Surrogate-model predictions

formula & space group & system & functional & remark & result \\
\hline
Hf0.5Zr0.5O2 in hafnia's polar orthorhombic form, with Hf and Zr in alternate (001) planes & - & calcium at a hafnium site beside carbon substituting for hafnium & ML-predicted HSE06 & - & binding energy of the complex formed via C_Hf(0) + Ca_Hf(0) → C_Hf–Ca_Hf(0) 1.61 eV \\
wurtzite GaN & - & nearest-neighbour configuration of one Mn atom in an interstitial position and one Fe atom in place of a host Ga atom & surrogate HSE06 & - & binding energy (positive if they attract) (Fermi level at the conduction band's bottom) 0.88 eV \\
HfSiO4 & I41/amd & Re replacing a Hf atom beside In replacing a Si atom & ML-estimated HSE06 & shallow levels aren't counted & transition level above valence band (0/-1) 4.33 eV \\
4H-SiC & - & complex of platinum in place of one carbon atom and a Ta_Si substitution & surrogate HSE06 & - & binding energy (Fermi level at mid-gap) 1.08 eV \\
wurtzite BeO & - & Nb_Be bound to a nearest-neighbour Be vacancy carrying total charge +1 & estimated r2SCAN & - & hopping barrier for long-range diffusion 2.58 eV \\
wurtzite ZnO & - & Cd on Zn's site next to a vacancy of Zn & estimated HSE06 & - & association energy for Cd_Zn(0) + v_Zn(0) → Cd_Zn–v_Zn(0) 0.45 eV \\
wurtzite AlN & - & Ta occupying one Al site in the first coordination shell of substitutional Fe on the Al site & ML-HSE06 & - & complex binding energy for total charge +2 0.05 eV \\
beta-Ga2O3 & C2/m & single Si atom replacing O paired with the N_O substitutional defect at nearest-neighbour distance & ML-predicted HSE06 & - & binding energy of the pair in charge state +3 3.03 eV \\
2H-MoS2 & - & Nb_Mo-Sn_Mo complex & ML-HSE06 & - & equilibrium binding energy at mid-gap -0.5 eV \\
zinc-blende ZnSe & - & Li_Zn-Zr_Zn pair & ML-HSE06 & - & binding energy (positive if they attract) (Li_Zn(-1) + Zr_Zn(0) → Li_Zn–Zr_Zn(-1)) 0.1 eV \\
h-BN & - & substitutional I on the N site paired with an extra H atom between lattice sites at nearest-neighbour distance & ML-estimated HSE06 & - & binding energy of the complex formed via I_N(+2) + H_i(-1) → I_N–H_i(+1) 3.78 eV \\
monoclinic HfO2 & P21/c & interstitial Li beside F substituting for O & ML-HSE06 & - & binding energy with pair and constituents neutral 0.73 eV \\
rock-salt MgO & - & Mn in interstitial configuration in the +3 charge state & estimated r2SCAN & - & long-range migration barrier 1.16 eV \\
YF3 & - & interstitial Pt atoms carrying total charge 0, orthorhombic & surrogate r2SCAN & - & long-range migration barrier 1.03 eV \\
monoclinic ZrO2 & - & Cl on O's site next to Nb on Zr's site & ML-HSE06 & - & binding energy of the pair in charge state +4 -0.42 eV \\
zinc-blende CdTe & - & nearest-neighbour pair of the Mn_i defect and a single Te interstitial & ML-estimated HSE06 & - & complex binding energy, Mn_i(0) + Te_i(0) → Mn_i–Te_i(0) 0.4 eV \\